Estimated by a model fitted to DFT

ML-HSE06 run on low quartz (SiO2), P occupying one Si site as a nearest neighbour of the Ba-on-Si substitution finished: binding energy (positive if they attract) (Ba_Si(+1) + P_Si(+1) → Ba_Si–P_Si(+2)) = 0.57 eV
estimated HSE06 run on bulk hexagonal BN, vacancy of B next to interstitial Cu finished: charge-conserving binding energy for v_B(-1) + Cu_i(+1) → v_B–Cu_i(0) = 4.13 eV